A fitted model's guesses for possibly hypothetical materials (not calculations).

ML-r2SCAN run on Al5Co2In [I4/mcm, #140] finished: minimum plasma frequency = 2.54 eV
ML-r2SCAN run on TbRu2Ga2C [P4/mmm, #123] finished: C12 = 117 GPa
ML-r2SCAN+rVV10 run on C12H12BiI3N2 [P-1, #2] finished: predicted minimum direct band gap = 2.84 eV
ML-r2SCAN run on Zr7Sc7Re7Ag8Pt8 [R3m, #160] finished: DOS at EF = 0.423 per eV per atom
ML-r2SCAN run on Ta2TiNb2Mo2W5 [I-42m] finished: mass density = 14.3 g/cm^3
ML-r2SCAN run on Mg6Ga10Al [P-31m] finished: atomization energy per atom = 2.51 eV/atom
ML-r2SCAN run on HfNbSi2 [P6_3/mmc, #194] finished: phonon band centre = 236 1/cm
ML-r2SCAN+rVV10 run on RuAl(110) on VC(110) (rock salt structure) (remark: this method failed a lab check) finished: equilibrium contact angle = 43 deg
ML-r2SCAN run on Ba2SrSn2O7 [I4/mmm, #139] finished: predicted minimum direct band gap = 3.18 eV
ML-r2SCAN+rVV10 run on ZnBeS2 [R3m] finished: Young's modulus of elasticity = 120 GPa
ML-r2SCAN+rVV10 run on AuPtTe3 [R-3m, #166] finished: absorption cross section per particle volume (C_abs/V) for a small sphere immersed in water, 700 to 1350 nm = 4.19 μm²/μm³
ML-r2SCAN+rVV10 and r2SCAN run on HgCN2 [P2_1/c, #14] finished: largest ωLO among the polar modes = 2231 1/cm